All values below are estimates from a machine-learned model of what the named method would give, not calculations or measurements. Some random noise has been added.

The estimated r2SCAN data give the dopant segregation energy (positive if the dopant prefers the semiconductor interior to every interface site) for Se on a host lattice site located at the Si(001)/Bi boundary (remark: an idealized interface) as -1.4 eV.
Our estimated HSE06 estimate of the defect-pair binding energy (all species neutral, positive for attraction) for the Cu_Ti substitutional defect and the Se_O substitutional defect on neighbouring sites in rutile TiO2 is about 1.81 eV.
Estimated r2SCAN+rVV10 puts the work of separation for the interface between Co(0001) and Pt-ended PtCoO2(0001) (delafossite structure) containing 10.4 atoms/nm² of Zr (remark: this method has passed no lab check, and failed one on pairs that react) at about 5.21 J/m².
Within estimated HSE06, the neutral-pair binding energy for the Li_Ge substitutional defect and the H-on-Ge substitution in adjacent positions in the SiGe, ordered as zinc blende (the real alloy is random) lattice comes to 1.8 eV.
The value we adopt for the estimated r2SCAN relaxed film-substrate work of separation of the Cu(111)/Al-ended 211 MAX-type Nb2AlC(0001) stack with P at a coverage of 1/2 ML between the layers (remark: not checked against measurements) is 1.6 J/m2.
We consider As on the Si sublattice at the SrSi/Si(110) interface (remark: an idealized interface), for which the estimated r2SCAN bulk-to-interface transfer energy (dopant energy at the best interface site minus that in the semiconductor) is -1.9 eV.
Checked the estimated HSE06 pair binding energy for the Sb-on-Ge substitution paired with the Pt interstitial at nearest-neighbour distance in germanium (remark: all defects neutral) and got 0.5 eV.
The estimated r2SCAN result for the dopant segregation energy (positive if the dopant prefers the semiconductor interior to every interface site) of an interstitial H atom sitting between the amorphous ScTaO4 film and the Si(001) surface (remark: an idealized interface; a learned potential made the glass) is about -0.8 eV.
